Estimated by a model fitted to DFT

{"formula": "monoclinic HfO2", "sg": "P21/c", "case": "Sn on Hf's site next to interstitial K", "xc": "ML-estimated HSE06", "remark": "shallow levels aren't counted", "transition level above valence band (+1/-1) [eV]": 4.25}